# ML estimates for materials that may not exist (not calculations)

Formula & Space group & System & Theory & Site-exchange energy for two neighboring atoms [eV] \\
\hline
Al$_3$Pt$_4$ & R-3, #148 & one platinum and one aluminum atom with their lattice sites swapped, charge: 0 & ML-DFT-r2SCAN & 1.9 \\